F6FeMgRb2 (No. 4) by ML-r²SCAN+U → me* 16.7 m0